Dy$_2$FeSbO$_7$ in Imma | ML-r2SCAN+U (remark: without LO-TO splitting) | ω$_{max}$(Γ) 774 cm-1
LiAlTi2V2O8 in C2221 | ML-r2SCAN+U | m$_h$ 9.7 m0
LaYTi2O6 in Pmc21, (100) surface | ML-r2SCAN+U+rVV10 | surface energy per unit area 1.49 J/m2
LiTa$_3$O$_8$ in C2/c, Ti at the Ta position (TiTa) | ML-HSE06 (remark: further charges may be stable) | acceptor ionization energy (0/-) 0.96 eV
TiSb$_2$ (110)/Pd$_2$Si (11-21) stack | ML-r2SCAN+rVV10 (remark: this method failed a lab check) | interfacial work of separation 2.28 J/m2
KNdSnS4 in P21 | ML-r2SCAN and r2SCAN+rVV10 | high-frequency relative permittivity 4.71
NaNd$_5$Se$_8$ in I-4 | ML-HSE06 | high-frequency relative permittivity 7.83
Ac$_8$Ti$_3$Ni$_4$RuO$_{24}$ in P-1 | ML-HSE06 | estimated electronic band gap 1.99 eV
ordered Cs$_{1.5}$K$_{0.5}$MnBr$_4$ in Cm | ML-r2SCAN+U+rVV10 | m$_h$ 6.6 m0
Zr$_8$Zn in I4/mmm, (001) surface | ML-r2SCAN | surface energy per unit area 1.57 J/m2
YZn$_{12}$/Si (100) interface, with segregated N | ML-r2SCAN with HSE06 band edges (remark: this method failed a lab check) | n-type SBH 0.37 eV
Mn$_2$AsO$_6$ in P321 | ML-r2SCAN+U | estimated electronic band gap 0.06 eV